Learned estimates of DFT results (not calculations)

## Y2ThS4BrF (space group P-3m1)
ML-r2SCAN+rVV10 results
shear modulus: 17.1 GPa

## Ra2Cu3O5 (space group Cmmm)
ML-r2SCAN+U results
predicted band gap: 0.81 eV

## Lu3Si5/H-terminated diamond (111)
ML-r2SCAN with HSE06 band edges results
remark: this method failed a lab check
electron barrier: 4.56 eV

## Tc3Sn (space group #63), (010) face
an ML model of the study of adsorption in HSE06+D4 (starting from r2SCAN+rVV10's structures) results
adsorption energy of CO by HSE06+D4: -1.83 eV

## In21Ti15.8O63.2 glass
ML-r2SCAN+rVV10 results
remark: a learned potential made the glass
Young's modulus: 112 GPa

## SmOF (samarium oxyfluoride) (space group #166), substitutional Pd on the Sm site
ML-HSE06 hybrid DFT results
remark: further charges may be stable; 4f levels left out
transition level above valence band (0/-1): 2.16 eV

## Lu6CaSnO12 (space group #1)
ML-HSE06 hybrid DFT results
predicted band gap: 5.00 eV

## CaF2 (space group P42/mnm), Ca migration by the interstitial mechanism, charge: 2, path: the easiest
ML-HSE06 on a learned potential's paths results
migration barrier: 0.87 eV

## CeSBr2 (space group P63/mmc)
ML-r2SCAN+rVV10 results
mean lattice thermal conductivity with one isotope of each element at 300 K by the Boltzmann equation in r2SCAN: 2.32 W/(m K)

## Ti6Ni7Al16 (space group Fm-3m)
ML-r2SCAN meta-GGA results
plasma frequency: 2.15 eV

## AgCd2InS4 (space group #121)
ML-GGA-PBEsol results
shear modulus: 14.8 GPa

## Au (111) on CaO (110) (rock salt type)
ML-r2SCAN+rVV10 with HSE06 band edges results
electron barrier: 2.85 eV

## P21.4Al15.6Zr1.9O21.4N39.7 glass
ML-r2SCAN with HSE06's shift results
remark: a learned potential made the glass; this method failed a lab check
predicted Tauc gap: 4.02 eV

## Hf7B10O2 (space group P-6m2), (10-16) surface
ML-r2SCAN meta-GGA results
surface energy: 2.78 J/m²

## Ba3Ge2O9 (space group #158)
ML-r2SCAN meta-GGA results
energy of formation: -2.14 eV per atom

## SrPdAgN (space group I-4m2)
ML-r2SCAN meta-GGA results
resistivity at 300 K: 23.6 μΩ cm

## P-6m2 MoP (10-11)/Pm-3m CsPbF3 (100) junction
ML-r2SCAN+rVV10 results
remark: this method failed a lab check
work of separation: 0.85 J/m²

## Cr(110) on B-ended Ta2B(001) (CuAl2 structure)
ML-r2SCAN+rVV10 results
remark: this method failed a lab check
work of separation: 4.84 J/m²

## La2Cu2Ag (space group Cmmm), (110) surface
ML-r2SCAN meta-GGA results
work function: 2.92 eV

## HfTi2O6 (space group #162), neutral vacancy on the O sublattice, O-rich conditions
ML-r2SCAN meta-GGA results
defect formation energy: 5.93 eV

## Hf9W4Se (space group #194), Se_i diffusion, path: the easiest
ML-r2SCAN on a learned potential's paths results
migration barrier: 2.44 eV

## I4/mmm Mn2Au (001)/P63mc InN (10-10) junction
ML-r2SCAN+rVV10 results
remark: this method failed a lab check
work of separation: 2.64 J/m²

## Ra6Ga2O8(O2) (space group I4/m), (101) surface
ML-r2SCAN meta-GGA results
surface energy: 0.59 J/m²

## CaPd4Mn3 (space group #62), (100) face
ML-r2SCAN meta-GGA results
adsorption energy of NH3 by r2SCAN: -0.90 eV